Estimates for ideal, clean interfaces

ML-estimated r2SCAN+rVV10 run on La(001) bonded to Nb-ended Nb2AlC(0001) (211 MAX type) (remark: this method has passed no lab check, and failed one on pairs that react) finished: interface separation energy = 2.9 J m-2
ML-estimated r2SCAN+rVV10 run on Hf2Si(001) [I4/mcm] on top of IrO2(100) [P4_2/mnm] finished: work of separation per unit area = 5.9 J m-2
ML-estimated r2SCAN+rVV10 run on Zr(10-10) [P6_3/mmc] on top of Ni3C(01-12) [R-3c] finished: work of separation per unit area = 4.6 J m-2
ML-estimated r2SCAN+rVV10 run on ZrGe2(010) [Cmcm] on top of HgF2(100) [Fm-3m] (remark: this method failed a lab check: work of separation) finished: work of separation per unit area = 3.9 J m-2